Surrogate-model predictions

Compound, Theory, Remark, Work of separation [J/m^2]
V₃Ge(111) (Pm3̄n)/TaP(101) (I4₁md), surrogate r2SCAN+rVV10, -, 4.29
TaN(100) (Fm3̄m)/RhSi(100) (P2₁3), surrogate r2SCAN+rVV10, -, 2.38
Im-3m Cs(110) on Fm-3m ScN(100), surrogate r2SCAN+rVV10, this method failed a lab check: work of separation, 0.37
Cr₃Si(110) (Pm3̄n)/CuAl₂(211) (I4/mcm), surrogate r2SCAN+rVV10, -, 4.44
Ti₂O(0001) (P3̄m1)/SrCaSi(100) (Pnma), surrogate r2SCAN+rVV10, this method failed a lab check: work of separation, 1.42
Ta₂Ni(211) (I4/mcm)/Al(111) (Fm3̄m), surrogate r2SCAN+rVV10, -, 4.15
Ba₃SnO(100) (Pm3̄m)/Zr₅Ge₃(101̄0) (P6₃/mcm), surrogate r2SCAN+rVV10, -, 1.82
Er(101̄0) (P6₃/mmc)/Ac(111) (Fm3̄m), surrogate r2SCAN+rVV10, -, 1.81
W(110) (Pm3̄n)/Li(100) (Im3̄m), surrogate r2SCAN+rVV10, -, 2.48
ZrGe₂(001) (Cmcm)/Er(101̄0) (P6₃/mmc), surrogate r2SCAN+rVV10, -, 2.75
VNi₃(112) (I4/mmm)/GaSe(0001) (P6₃/mmc), surrogate r2SCAN+rVV10, this method failed a lab check: work of separation, 1
HgF₂(100) (Fm3̄m)/Li₂O(111) (Fm3̄m), surrogate r2SCAN+rVV10, -, 0.77
Ti₂GaN(0001) (P6₃/mmc)/Ti₂O(101̄0) (P3̄m1), surrogate r2SCAN+rVV10, -, 4.49
Ti₂C(111) (Fd3̄m)/Mg(101̄0) (P6₃/mmc), surrogate r2SCAN+rVV10, -, 2.91
I4/mcm W2B(101) on Pnma PtSi(011), surrogate r2SCAN+rVV10, -, 4.11
Nb₂AlC(0001) (P6₃/mmc)/Ti(101̄1) (P6₃/mmc), surrogate r2SCAN+rVV10, -, 4.59
TaTe₄(100) (P4/mcc)/Ag₂O(110) (Pn3̄m), surrogate r2SCAN+rVV10, this method failed a lab check: work of separation, 1.03
RbSmSe₂(101̄4) (R3̄m)/OsAl₂(001) (I4/mmm), surrogate r2SCAN+rVV10, -, 1.04
NbN(100) (Fm3̄m)/Sn(110) (I4₁/amd), surrogate r2SCAN+rVV10, -, 1.22
TiSi₂(001) (Fddd)/Ba₂ZnN₂(001) (I4/mmm), surrogate r2SCAN+rVV10, this method failed a lab check: work of separation, 1.45
Hf(0001) in contact with GeO₂(100) (rutile structure), surrogate r2SCAN+rVV10, this method failed a lab check: a work of adhesion's change between two substrates, 5.82
SrCuAs(0001) (P6₃/mmc)/PbS(100) (Fm3̄m), surrogate r2SCAN+rVV10, -, 0.7
Fm-3m Ac(110) on Fd-3m Ge(111), surrogate r2SCAN+rVV10, this method failed a lab check: work of separation, 2.09
P63mc InN(11-20) on Pm-3m KMgF3(110), surrogate r2SCAN+rVV10, -, 0.87